Predictions of a model fitted to DFT for materials that may not exist (not calculations):

We ran ML-r²SCAN on Ca1 Ir6 Pd6 (Immm) and found that its smallest principal Drude plasma energy ħω_p is 3.45 eV.
We ran ML-r²SCAN on Cu1 Ir3 Y4 (P4/mmm) and found that its smallest principal Drude plasma energy ħω_p is 4.38 eV.
When LuHf3Ru4Pt56 (Pm) is calculated with ML-r²SCAN, the smallest principal Drude plasma energy ħω_p is 3.16 eV.
We ran ML-r²SCAN on B1 Ir1 Re1 (Pnma) and found that its smallest principal Drude plasma energy ħω_p is 3.17 eV.
We ran ML-r²SCAN+rVV10 on As4 Ga1 Sr4 (P42/nmc) and found that its smallest principal Drude plasma energy ħω_p is 1.66 eV.
We ran ML-r²SCAN on Mo1 Pt1 Ta1 (P4/nmm) and found that its smallest principal Drude plasma energy ħω_p is 3.51 eV.
We ran ML-r²SCAN on Al1 Au2 Mg2 (P4/mbm) and found that its smallest principal Drude plasma energy ħω_p is 6.57 eV.
When Au3 Ti2 (P4/nmm) is calculated with ML-r²SCAN, the smallest principal Drude plasma energy ħω_p is 1.55 eV.
We ran ML-r²SCAN on Al4 Ba1 Ge2 Pt1 (R-3m) and found that its smallest principal Drude plasma energy ħω_p is 2.81 eV.
We ran ML-r²SCAN on Cu2YGeS4 (I-42m) and found that its smallest principal Drude plasma energy ħω_p is 1.29 eV.
When YAg2Zn9 (R-3m) is calculated with ML-r²SCAN, the smallest principal Drude plasma energy ħω_p is 3.54 eV.
We ran ML-r²SCAN on Ge1 Rh2 Si1 (P21/m) and found that its smallest principal Drude plasma energy ħω_p is 2.14 eV.
When Se4 Ta1 Ti1 (C2/m) is calculated with ML-r²SCAN+rVV10, the smallest principal Drude plasma energy ħω_p is 1.34 eV.
When Pd5 Sn4 Sr1 (P4/mmm) is calculated with ML-r²SCAN, the smallest principal Drude plasma energy ħω_p is 3.29 eV.
When SrMg9ZnIn5Ni3Pd4 (Pm) is calculated with ML-r²SCAN, the smallest principal Drude plasma energy ħω_p is 3.64 eV.
We ran ML-r²SCAN on Sr2CaAl2Sn4Pd (C2) and found that its smallest principal Drude plasma energy ħω_p is 2.31 eV.
When Ni3 Si1 Sr3 (P3121) is calculated with ML-r²SCAN, the smallest principal Drude plasma energy ħω_p is 1.38 eV.
We ran ML-r²SCAN on SrY2In6 (P6/mmm) and found that its smallest principal Drude plasma energy ħω_p is 3.97 eV.
We ran ML-r²SCAN on La3Al3Cu3Ir4Rh2 (I-4m2) and found that its smallest principal Drude plasma energy ħω_p is 2.53 eV.
We ran ML-r²SCAN+rVV10 on As1 Ca1 Cd2 (I41/amd) and found that its smallest principal Drude plasma energy ħω_p is 1.58 eV.
When Sr7 Y3 (C2/m) is calculated with ML-r²SCAN, the smallest principal Drude plasma energy ħω_p is 1.33 eV.
When Mg7 Ni8 Ti4 Zr1 (P4/nmm) is calculated with ML-r²SCAN, the smallest principal Drude plasma energy ħω_p is 2.26 eV.
We ran ML-r²SCAN on Ir1 Pt1 Si4 Y2 (Amm2) and found that its smallest principal Drude plasma energy ħω_p is 2.95 eV.
When LaCu2Zn2 (R-3m) is calculated with ML-r²SCAN, the smallest principal Drude plasma energy ħω_p is 3.94 eV.